# ML estimates

Crystal, Symmetry, Case, Theory, Remark, Result
Ta2Zn3S8, Pbam, H interstitial (H_{i}), ML-DD-RSH-CAM, further charges may be stable, (0/+) thermodynamic transition level above the valence band edge 1.4 eV
4H-SiC–a-Al0.6Si0.4N1.13 interface, -, -, ML-r²SCAN with hybrid band edges, a learned potential made the glass; this method failed a lab check, conduction band discontinuity (barrier for electrons) 0.8 eV
UAl2F, P4/mmm, (001) surface, ML-DFT-r2SCAN, -, DFT-r2SCAN adsorption energy of atomic hydrogen -0.1 eV
In (101)/Ti-terminated PbTiO3 (100) (tetragonal perovskite structure) stack, -, -, ML-r²SCAN+rVV10, this method failed a lab check, separation work 0.7 J m⁻²